Neural-network predictions for known or invented materials (not first-principles results):

When a Sn-for-In substitution (Sn<sub>In</sub>) in hexagonal InP (P6<sub>3</sub>mc) is calculated with ML-r2SCAN+rVV10 with HSE06 band edges (remark: further charges may be stable), the E(+/0) - E<sub>VBM</sub> is 1.5 eV.
We ran ML-HSE06 hybrid DFT on a C-for-O substitution (C<sub>O</sub>) in zircon-type YVO<sub>4</sub> (remark: further charges may be stable) and found that its E(+/0) - E<sub>VBM</sub> is 3.0 eV.
We ran ML-HSE06 hybrid DFT on a vacant Zn site (Va<sub>Zn</sub>) in monoclinic C<sub>16</sub>H<sub>12</sub>N<sub>8</sub>Zn (C2/c) (remark: further charges may be stable) and found that its E(+/0) - E<sub>VBM</sub> is 0.8 eV.
We ran ML-HSE06 hybrid DFT on a Cu-for-Al substitution (Cu<sub>Al</sub>) in rhombohedral Al<sub>2</sub>GeTe (R-3m) (remark: further charges may be stable) and found that its E(+/0) - E<sub>VBM</sub> is 0.0 eV.
We ran ML-r2SCAN with HSE06 band edges on a Cl-for-Te substitution (Cl<sub>Te</sub>) in tetragonal FrAl<sub>2</sub>SbTe<sub>2</sub> (P-4m2) (remark: further charges may be stable) and found that its E(+/0) - E<sub>VBM</sub> is 1.5 eV.
When a N-for-O substitution (N<sub>O</sub>) in monoclinic Ag<sub>3</sub>FeV<sub>2</sub>O<sub>8</sub> (C2/c) is calculated with ML-r2SCAN with HSE06 band edges (remark: further charges may be stable), the E(+/0) - E<sub>VBM</sub> is 0.6 eV.
When As on the Ga site (As<sub>Ga</sub>) in orthorhombic GaSiAs (Imm2) is calculated with ML-r2SCAN meta-GGA (remark: further charges may be stable), the E(+/0) - E<sub>VBM</sub> is 0.8 eV.
When a vacant O site (Va<sub>O</sub>) in monoclinic C<sub>10</sub>H<sub>22</sub>O<sub>4</sub> (P2<sub>1</sub>/c) is calculated with ML-DD-RSH-CAM (remark: further charges may be stable), the E(+/0) - E<sub>VBM</sub> is 3.6 eV.